# Learned estimates of DFT results for known or invented materials

Calculations on In0.1875Ga0.8125As0.75P0.25/In0.1875Al0.25Ga0.5625P on GaAs(001) with ML-HSE06 + spin-orbit coupling (remark: this method failed a lab check) yield a hole barrier from the first layer into the second of 0.4 eV.